Machine-learning estimates, not calculations

compound; case; method; result
GaAs; Mg_Ga-Na_Ga pair; ML-predicted HSE; Eb for (Mg_Ga–Na_Ga) (q = -2) formed from Mg_Ga (q = -1) + Na_Ga (q = -1) (isolated defects minus complex) -0.11 eV
alpha-SnO; Ga_Sn-Sc_Sn pair; ML-HSE; Eb for (Ga_Sn–Sc_Sn) (q = +1) formed from Ga_Sn (q = 0) + Sc_Sn (q = +1) (isolated defects minus complex) 0.11 eV
sinoite (Si2N2O); Hf_Si-O_N pair; surrogate HSE; Eb for (Hf_Si–O_N) (q = +1) formed from Hf_Si (q = 0) + O_N (q = +1) (isolated defects minus complex) 0.74 eV
AlN; Y_Al-Mn_i pair; estimated HSE; Eb for (Y_Al–Mn_i) (q = +1) formed from Y_Al (q = 0) + Mn_i (q = +1) (isolated defects minus complex) 0.34 eV